1. V4Cu2As3P3O24 (space group Pc, no. 7): ML-r2SCAN+U effective mass of electrons 10.4 mₑ
2. Mn6AsPd6Pt3 (space group P4/mmm, no. 123): ML-r²SCAN predicted energy band gap 0.00 eV